# Surrogate-model predictions (not calculations)

SiO₂–Ta₂O₅–SrO glass (84.7 mol% SiO₂, 13 mol% Ta₂O₅, 2.3 mol% SrO) by ML-r2SCAN meta-GGA (remark: a learned potential made the glass) -> predicted Eg including tail states 4.08 eV
C18H14N4 [P-1], (1-10) surface by an ML model of the study of adsorption in HSE06+D4 (starting from r2SCAN+rVV10's structures) -> ΔE_O* (HSE06+D4) 2.03 eV
Si₀.₉Al₀.₁O₁.₁₄N₀.₅₄ glass by an ML model of a learned potential -> ρ 2.58 g/cc
KCoPO₅ [P2/m, no. 10] by ML-r2SCAN+U and HSE06 -> static dielectric constant κ 9.5
Ca₆ScN₅ [P6₃/mcm, no. 193], (112̄2)-oriented surface, from the bulk band edges by ML-r2SCAN meta-GGA -> ionisation energy 2.52 eV
Pb₂MgMoO₆ [Fm3̄m, no. 225], (110)-oriented surface, from the bulk band edges by ML-r2SCAN meta-GGA -> ionisation energy 6.43 eV
TiPbB [Cmmm, no. 65] by ML-r2SCAN meta-GGA -> predicted electronic band gap 0.00 eV
TaPd₂Se₃ [P2₁/m, no. 11] by ML-HSE06 hybrid DFT -> predicted electronic band gap 0.00 eV
RbLi3Ba3Bi3 [P4/nmm], (001) surface by ML-r2SCAN+rVV10 -> E_vac − EF 1.66 eV
Sc₂Si₂O₇ [C2/m, no. 12], N-for-O substitution, defect formation energy minimized over growth conditions by ML-r2SCAN with HSE06 band edges (remark: further charges may be stable) -> formation energy (EF = Eg/2) 1.97 eV
IrRh/amorphous HfO₂ by ML-r2SCAN meta-GGA (remark: a learned potential made the glass; this method failed a lab check) -> Φm,eff 4.75 eV
Pmc21 ScAlN2(100) [wurtzite (11-20)] on I-42m Ag2BaGeS4(100) by ML-r2SCAN+rVV10 with HSE06 band edges -> valence band discontinuity ΔEv (positive if higher in ScAlN₂) -1.04 eV